Machine-learning estimates, not calculations

c-In2O3, nearest-neighbour pair of B occupying one In site and N substituting for O / estimated HSE06 / energy gain upon B_In(0) + N_O(-1) → B_In–N_O(-1): 0.28 eV
wurtzite GaN in P63mc, S on N's site next to interstitial Cu / surrogate HSE06 (remark: shallow levels aren't counted) / transition level above valence band (+2/0): 2.57 eV
MgO in Fm-3m, Y on the Mg sublattice adjacent to Te on the O sublattice / ML-predicted HSE06 / binding energy (positive if they attract) (Fermi level at the valence band's top): -1.31 eV
LaAlO3, interstitial N atoms carrying total charge +3, rhombohedral / ML-predicted HSE06 / rate-limiting migration barrier: 1.57 eV
zinc-blende GaSb, Si_Ga + V_Ga complex [0] / surrogate r2SCAN / energy barrier for diffusion (excluding formation): 1.72 eV
Y2O3 in Ia-3, tungsten migration by the interstitial mechanism, bixbyite, charge 0 / surrogate HSE06 / migration energy: 2 eV
crystalline InGaZnO4, with Ga and Zn ordered in rows, F replacing an O atom paired with Ti at an In site / ML-predicted HSE06 / complex binding energy, F_O(+1) + Ti_In(+1) → F_O–Ti_In(+2): -0.26 eV
HfZrO4 in Pc, W-on-Hf substitution paired with a single Sr atom replacing Zr at nearest-neighbour distance, an ordered alloy / surrogate HSE06 / binding energy with the Fermi level at the conduction band's bottom: -0.79 eV
HfO2 in Pca21, Se_O-V_O pair, q = +2, polar orthorhombic / estimated r2SCAN / energy barrier for diffusion (excluding formation): 1.89 eV
SiGe, ordered as zinc blende (the real alloy is random), complex of S substituting for Si and Se in place of one Ge atom / surrogate HSE06 / equilibrium binding energy at the conduction band's bottom: 1.61 eV
low quartz (SiO2), Nb at a site normally held by Si in the first coordination shell of the N_i defect / ML-predicted HSE06 (remark: shallow levels aren't counted) / E(+3/+2) − E_VBM: 0.17 eV
α-Al2O3, one Mn atom in an interstitial position adjacent to the Be_Al substitutional defect / estimated HSE06 / pair binding energy for a Fermi level at the valence band's top: 0.48 eV
diamond (C), nearest-neighbour pair of N on the C sublattice and one O atom in place of a host C atom / estimated HSE06 / reaction energy gain for N_C(+1) + O_C(0) → N_C–O_C(+1): 2.51 eV
sinoite (Si2N2O), nearest-neighbour configuration of one P atom in place of a host Si atom and substitutional Zn on the Si site / ML-HSE06 (remark: shallow levels aren't counted) / position of the +1/0 level above the VBM: 0.38 eV
4H-SiC in P63mc, V_Si vacancy beside a Sb atom occupying a C site / ML-predicted HSE06 (remark: shallow levels aren't counted) / +1/0 ionization level above the VBM: 0.98 eV
BeO, As on the O site paired with a O vacancy [+1], wurtzite / ML-estimated r2SCAN / activation energy for migration: 3.18 eV
diamond cubic Si in Fd-3m, complex of nitrogen in place of one silicon atom and a sodium atom at an interstitial site / ML-predicted HSE06 / binding energy of the 0 complex: 1.16 eV
Sc2O3 in Ia-3, sodium hopping via vacancies, bixbyite, on Sc's site, paired with a vacancy of Sc, charge -5 / ML-predicted r2SCAN / activation energy for migration: 2.38 eV
diamond-cubic Ge in Fd-3m, one Al atom in place of a host Ge atom paired with one Be atom in place of a host Ge atom at nearest-neighbour distance / estimated HSE06 (remark: shallow levels aren't counted) / transition level above valence band (-1/-2): 0.23 eV
zinc-blende CdTe in F-43m, complex of Ag on the Cd site and a N atom at an interstitial site / ML-predicted HSE06 / binding energy of the +1 complex: 0.66 eV
hafnon, HfSiO4, Be on Hf's site next to interstitial Co / ML-HSE06 / binding energy (positive if they attract) (Be_Hf(-2) + Co_i(+1) → Be_Hf–Co_i(-1)): 1.98 eV
zircon, ZrSiO4, C interstitial in the -2 charge state / estimated r2SCAN / migration energy: 1.24 eV
zinc-blende GaAs, Li_Ga substitution next to a Co atom at an interstitial site / surrogate HSE06 / binding energy (Fermi level at the conduction band's bottom): 1 eV
ZnTe in F-43m, Ta migration by the vacancy mechanism, zinc-blende, on Zn's site, paired with a vacancy of Zn, charge +1 / estimated HSE06 / long-range migration barrier: 1.63 eV